Surrogate-model predictions

We ran surrogate r²SCAN+rVV10 on R-3m Bi(01-12) on Fm-3m Ir(110) and found that its ideal work of separation is 2.89 J/m². When a Pnma IrSi (011)/P42/mnm TiO2 (101) junction is calculated with surrogate r²SCAN+rVV10 (remark: this method failed a lab check: work of separation), the ideal work of separation is 1.41 J/m². We ran surrogate r²SCAN+rVV10 on P6/mmm VB2(10-12) on P63/mmc BN(0001) (remark: this method failed a lab check: work of separation) and found that its ideal work of separation is 0.81 J/m². When a C2/m Lu2Si2O7 (110)/F-43m ScNiBi (100) junction is calculated with surrogate r²SCAN+rVV10, the ideal work of separation is 1.12 J/m². When a Fm-3m Ir2P (110)/P-43m Cu3TaSe4 (110) junction is calculated with surrogate r²SCAN+rVV10 (remark: this method failed a lab check: work of separation), the ideal work of separation is 1.3 J/m². We ran surrogate r²SCAN+rVV10 on a P6222 TaGe2 (0001)/I4/mcm Mo5Si3 (110) junction and found that its ideal work of separation is 3.86 J/m². We ran surrogate r²SCAN+rVV10 on a Fd-3m NdMg2 (111)/R-3m B6P (0001) junction (remark: this method failed a lab check: work of separation) and found that its ideal work of separation is 3.3 J/m². When a Pnma Co2Si (100)/Fm-3m Ni (100) junction is calculated with surrogate r²SCAN+rVV10, the ideal work of separation is 4.42 J/m². When a Cmcm Nb2B3 (111)/R-3m Bi (0001) junction is calculated with surrogate r²SCAN+rVV10, the ideal work of separation is 1.4 J/m². When an Immm Nb3B4 (001)/Pnma Pt2Ge3 (001) junction is calculated with surrogate r²SCAN+rVV10, the ideal work of separation is 3.53 J/m². When Fm-3m Ir(110) on P-3m1 Ta2C(0001) is calculated with surrogate r²SCAN+rVV10, the ideal work of separation is 6.85 J/m². We ran surrogate r²SCAN+rVV10 on an I4/mmm WSi2 (001)/P42/mmc PtS (110) junction (remark: this method failed a lab check: work of separation) and found that its ideal work of separation is 2.88 J/m².